Task: estimate the ML-r2SCAN+rVV10 result for glassy aluminum gallium bismuth oxynitride (Ga/(Al+Ga+Bi) = 0.42, Bi/(Al+Ga+Bi) = 0.15, N/(N+O) = 0.46) (remark: a learned potential made the glass).
Answer: Young modulus 129 GPa

Q: What does ML-r2SCAN+rVV10 give for glassy aluminum silicon boron oxynitride (Si/(Al+Si+B) = 0.26, B/(Al+Si+B) = 0.14, N/(N+O) = 0.1) (remark: a learned potential made the glass)?
A: The Young modulus is 120 GPa.

Task: estimate the ML-r2SCAN+rVV10 result for glassy La$_{0.53}$Pb$_{0.25}$Ti$_{0.22}$O$_{1.48}$ (remark: a learned potential made the glass).
Answer: Young modulus 63 GPa

Task: estimate the ML-r2SCAN+rVV10 result for glassy Te$_{0.37}$Ge$_{0.34}$Sb$_{0.19}$Se$_{0.1}$ (remark: a learned potential made the glass).
Answer: Young modulus 27.4 GPa